Q: What does ML-r²SCAN give for Ta₃Ca deposited on a-Al₂O₃ (remark: a learned potential made the glass)?
A: The unrelaxed work of separation is 2.3 J/m².

Q: What does ML-HSE06 give for tetragonal Sr₄OF₆ (P4̄2m)?
A: The predicted band gap is 5.5 eV.

Q: What does an ML model of a dielectric-dependent hybrid+SOC give for β-Al1.25In0.25Ga0.5O3/β-AlIn0.25Ga0.75O3 on β-Al0.75Ga1.25O3(−201) (remark: this method failed a lab check)?
A: The hole barrier from the first layer into the second is -0.1 eV.

Q: What does ML-HSE06+D3 give for RbMgGaTe3 (Cmcm)?
A: The formation energy is -0.8 eV/atom.

Task: estimate the ML-r²SCAN+rVV10 with HSE06 band edges result for the Ag (001)/monazite-type LaPO₄ (001) interface.
Answer: electron barrier 3.1 eV

Q: What does ML-r²SCAN give for the triclinic AuSCl(001) surface (P1̄)?
A: The surface energy is 0.1 J/m2.

Q: What does ML-HSE06 give for monoclinic Ba₆Gd₂Te₃O₁₈ (P2₁)?
A: The predicted band gap is 4.8 eV.

Task: estimate the ML-r²SCAN result for Tl in the Rh matrix (T = 750 K).
Answer: free energy of segregation to grain boundaries -0.8 eV

Q: What does ML-HSE06 give for niobium substituting for sulfur (Nb_S) in orthorhombic Sr₂ScGaS₅ (Cmc2₁) (remark: further charges may be stable)?
A: The transition level above valence band (+1/0) is 1.9 eV.

Task: estimate the ML-r²SCAN+rVV10 with HSE06 band edges result for monolayer Bi₂Se₃ contacted by Cr (110) (remark: this method failed a lab check).
Answer: electron barrier -0.5 eV

Task: estimate the ML-r²SCAN+rVV10 result for amorphous ScTeSe (atomic ratio Sc:Te:Se = 24:33:43) (remark: a learned potential made the glass).
Answer: Young's modulus 29 GPa

Q: What does ML-r²SCAN give for trigonal K₂TiF₆ (P3̄m1)?
A: The static dielectric constant is 8.